Estimates, from a fitted model

# ML-estimated bulk modulus [GPa]; ML-estimated characteristic Debye temperature [K]; ML-estimated highest Raman-active frequency [THz]; ML-estimated average atomic volume [Å³]; ML-estimated melting temperature T_m [kelvins]
BaGd2Hf2SeS7: 65 252 11.2 24.4 1800
Pm-3n OsNi3: 253 412 8.40 11.70 1700
NdCoSb (#186): 86 263 6.62 21.9 1600
rubidium hexabromoplatinate(IV) (#225): 13.8 124 7.15 31.5 810
SrSb2O4: 30.8 241 21.3 18.28 1100
Ca2Si2Au3: 84 251 9.99 20.2 1300
P65 SrH2P2O5: 37.1 348 60.7 13.08 830
silver monohydride (#186): 54 230 33.0 11.30 690
Fe0.08Mn0.92GeNi: 118 376 9.06 13.00 1300
scandium sesquiselenide (#206): 59 296 8.57 23.9 1800
FeOs2O6 (#227): 252 461 22.7 10.63 1700
BaGd2Al2O7: 155 506 22.3 12.27 2100
Ru15La4: 169 215 7.75 17.42 1800
Na2PtCl0.9Br5.1 (#225): 16.0 135 8.46 28.2 650
Ti3Si0.63Ge0.37C2: 174 744 20.4 12.08 2500
Mg2P: 55 470 9.67 20.4 1500
SmKH4: 29.1 312 39.5 15.05 1000
Zn2Re3O8: 176 407 23.1 11.17 1600
Y2Pt2O7: 216 446 20.7 11.89 2100
Sn3P2S8: 20.0 202 17.7 24.3 860
MnAsS: 54 322 10.1 17.96 1200
Na0.47Bi0.47Ba0.06Ti0.93V0.07O3: 104 422 25.5 12.09 1400
K3Rb2Mg3I11: 13.1 126 7.22 41.4 700
Se2.4Te0.6Sn0.9: 30.2 175 7.07 27.5 800